Predictions of a model fitted to DFT for materials that may not exist.

## YTa2Nb3 (C2/m, monoclinic)
ML-r²SCAN results
lowest Drude plasma frequency: 2.98 eV

## SrYPd4Al2 (P-6m2, hexagonal)
ML-r²SCAN results
lowest Drude plasma frequency: 3.39 eV

## BaLa10Al4In3Co2 (P-3m1)
ML-r²SCAN results
lowest Drude plasma frequency: 1.64 eV

## Ir2SnSi (Pmmn, orthorhombic)
ML-r²SCAN results
lowest Drude plasma frequency: 4.31 eV

## Sr4Cu3Sn2Sb8Pd3 (P-4m2, tetragonal)
ML-r²SCAN results
lowest Drude plasma frequency: 1.52 eV

## LaY6Ti7Ga14Cu6Br2 (R-3m, rhombohedral)
ML-r²SCAN results
lowest Drude plasma frequency: 1.19 eV

## Nb3W2Rh (Cmmm)
ML-r²SCAN results
lowest Drude plasma frequency: 4.03 eV

## ScZr5In3 (P4/mmm, tetragonal)
ML-r²SCAN results
lowest Drude plasma frequency: 1.83 eV

## Sr6Zr4Si4Ge7C2 (R3m)
ML-r²SCAN results
lowest Drude plasma frequency: 1.07 eV

## MgCu3 (C2/m, monoclinic)
ML-r²SCAN results
lowest Drude plasma frequency: 7.63 eV

## Hf8Mn3Tc21Ni4 (P-4m2, tetragonal)
ML-r²SCAN results
lowest Drude plasma frequency: 1.74 eV

## K6PtP2 (C2/m, monoclinic)
ML-r2SCAN+rVV10 results
lowest Drude plasma frequency: 0.31 eV

## Au4SnSb2 (C2/c, monoclinic)
ML-r²SCAN results
lowest Drude plasma frequency: 3.34 eV

## Zr6P3TeSi2 (C2/m, monoclinic)
ML-r²SCAN results
lowest Drude plasma frequency: 2.40 eV

## LaPtAuMg2 (P4/nmm, tetragonal)
ML-r²SCAN results
lowest Drude plasma frequency: 3.56 eV

## MgFeRh4Ga2 (P4/mmm, tetragonal)
ML-r²SCAN results
lowest Drude plasma frequency: 3.99 eV

## ZrMo3Rh4 (Amm2, orthorhombic)
ML-r²SCAN results
lowest Drude plasma frequency: 4.41 eV

## Mg2TiRh2 (Cmmm)
ML-r²SCAN results
lowest Drude plasma frequency: 2.89 eV

## Y2FeIrSn2 (P-4m2, tetragonal)
ML-r²SCAN results
lowest Drude plasma frequency: 1.60 eV

## Y4RhAg (C2/c, monoclinic)
ML-r²SCAN results
lowest Drude plasma frequency: 1.73 eV

## TaFe8Zn3 (P3m1)
ML-r²SCAN results
lowest Drude plasma frequency: 2.94 eV

## Pd8Mn2B (C2/m, monoclinic)
ML-r²SCAN results
lowest Drude plasma frequency: 3.07 eV

## BaRh2Si2 (C2/c, monoclinic)
ML-r²SCAN results
lowest Drude plasma frequency: 2.14 eV

## La3Ti2Zn6Ru4Pt3 (P4/mmm, tetragonal)
ML-r²SCAN results
lowest Drude plasma frequency: 2.00 eV

## ScPt5Zn4 (P4/mmm, tetragonal)
ML-r²SCAN results
lowest Drude plasma frequency: 5.09 eV

## Pt12In3Ge (P4/mmm, tetragonal)
ML-r²SCAN results
lowest Drude plasma frequency: 2.81 eV

## Ca8La7YZnCu7 (Cmmm, orthorhombic)
ML-r²SCAN results
lowest Drude plasma frequency: 1.78 eV

## Ba2YbF6 (Cmce, orthorhombic)
ML-r²SCAN results
lowest Drude plasma frequency: 0.47 eV

## Ca2HfAg6 (Immm, orthorhombic)
ML-r²SCAN results
lowest Drude plasma frequency: 2.95 eV

## Al6S5 (C2/m, monoclinic)
ML-r2SCAN+rVV10 results
lowest Drude plasma frequency: 1.69 eV

## MnTi2Te4 (C2/m)
ML-r²SCAN results
lowest Drude plasma frequency: 0.83 eV

## La2Ga10PdRh (P42/mmc, tetragonal)
ML-r²SCAN results
lowest Drude plasma frequency: 2.79 eV